Estimates, from a fitted model

Q: What is the ML-estimated volume per atom of Rb3Ba4C3O9F5?
A: 17.05 Å³.

Q: What is the ML-estimated volume per atom of ZrS2Br12?
A: 32.4 Å³.

Q: What is the ML-estimated volume per atom of BrEuO3W (Pnma)?
A: 18.89 Å³.

Q: What is the ML-estimated volume per atom of Co0.99Pt0.01?
A: 11.14 Å³.

Q: What is the ML-estimated volume per atom of KBaLaSi2O7 (P2_1/c)?
A: 14.95 Å³.

Q: What is the ML-estimated volume per atom of YInGeS4?
A: 22.8 Å³.

Q: What is the ML-estimated volume per atom of Tl2SrCr2O8?
A: 15.87 Å³.

Q: What is the ML-estimated volume per atom of Co2RhC4Cl7O4?
A: 21.2 Å³.

Q: What is the ML-estimated volume per atom of Sr2SiS4?
A: 24.1 Å³.